Surrogate-model predictions for possibly hypothetical materials.

With ML-r2SCAN, we obtain for the titanium niobium oxide TiNb3O6 [P6322, hexagonal] a Young's modulus of 260 GPa. Calculations on TiSe2Br5 [C2/m] with ML-r2SCAN+rVV10 yield a hole density of states mass of 5 m_e. Calculations on intermetallic Pd5RuIr4 [P4/mmm, tetragonal] with ML-r2SCAN yield a Debye temperature of 360 K. With ML-r2SCAN+SOC, we obtain for the lithium lanthanum indium selenide Li2LaInSe4 [P2/m, monoclinic] a valence spin splitting of 0.0 meV.